Values estimated by a neural network.

We ran ML-HSE06 hybrid DFT on NaGaH4 (space group Pnma) and found that its electronic polarizability α_e is 6.57 Å³ per formula unit.

We ran ML-r2SCAN meta-GGA on CaPSbO₆ (space group P3̄1c) and found that its electronic polarizability α_e is 10.8 Å³ per formula unit.

We ran ML-r2SCAN meta-GGA on Ag₂ZnTiSe₄ (space group I4̄2m) and found that its electronic polarizability α_e is 33.5 Å³ per formula unit.

We ran ML-HSE06 hybrid DFT on MgNi2F6 (space group P-31m) and found that its electronic polarizability α_e is 7.0 Å³ per formula unit.